Learned estimates of DFT results for materials that may not exist (not simulated directly).

Task: estimate the ML-HSE06 + spin-orbit coupling result for the Hg₀.₄₃₇₅Cd₀.₅₆₂₅S/CdSe interface on InP(001) (remark: this method failed a lab check).
Answer: conduction band offset of CdSe with respect to Hg₀.₄₃₇₅Cd₀.₅₆₂₅S 0.39 eV

Task: estimate the ML-HSE06 + spin-orbit coupling result for MgSe0.5Te0.5/HgS0.875Te0.125 on ZnTe(001) (remark: this method failed a lab check).
Answer: conduction band offset of HgS₀.₈₇₅Te₀.₁₂₅ with respect to MgSe₀.₅Te₀.₅ -1.58 eV